Estimates, from a fitted model

# ML-estimated band gap energy [eV]; ML-estimated energy of formation [eV/atom]
HF0.97Te0.03 8.42, -1.59
Y₀.₉₈Sc₀.₀₂VO₄ 3.76, -3.20
Br₆Pr₄S₃ 3.39, -2.34
AsKNi 0.35, -0.42
CdGa4As4O0.1Se0.9 1.23, -0.46
Tl₀.₄₆In₀.₈Sn₀.₅₄Se₂ 1.25, -0.53
Ta8.82Nb0.18VO25 3.72, -2.98
GeNb₂S₆ 0.95, -0.92
AgEr₂KSe₄ 1.89, -1.65
Ge₀.₀₅Sn₀.₉₅SSe 1.55, -0.46
CuAl₁.₉₆Ga₀.₀₄SnSe₆ 1.46, -0.72
Y5Zn2FeSi2O15 3.13, -3.21
RbSe₆Sn₂Tb 1.62, -1.04
SnTe₂.₉₅Se₀.₀₅ (P6₃/mmc, #194) 0.42, -0.17
NaScAs₁.₆Sb₀.₄O₇ 4.47, -2.22
HgDy2Se4 1.28, -1.56
Ge₃O₁₂SrTa₂ 4.16, -2.58
LiO₇S₂Ta 4.34, -2.02
Ag₀.₇₅Tl₀.₂₅Cu₂PSe₄ 1.44, -0.22
N₂O₂SeY₄ 2.58, -2.76
AsNaS₄Si 2.69, -0.76
FS₂SbSr 1.49, -1.88
BiCl₆KLi₂ 3.50, -1.64
Cu1.9Co0.1O 2.40, -0.62